Neural-network predictions for materials that may not exist (not first-principles results)

compound  space group  method  result
W2P  P21/m  ML-r2SCAN  transverse elastic wave velocity v_t 3.0 km/s
Mg3Pt2In  Cmmm, orthorhombic  ML-r2SCAN  volume-normalized absorption cross section of a small nanosphere in water (700–1350 nm) 2.8 μm²/μm³